Surrogate-model predictions

compound & symmetry & system & functional & remark & result \\
\hline
diamond cubic elemental silicon & Fd-3m & (Fᵢ + Pd_{Si}) complex & surrogate HSE & - & binding energy (positive if they attract) (Pd_Si(0) + F_i(-1) → Pd_Si–F_i(-1)) 0.94 eV \\
4H-carborundum & - & (Niᵢ + C_{Si}) complex & estimated HSE & shallow levels aren't counted & transition level below conduction band (0/-1) 0.39 eV \\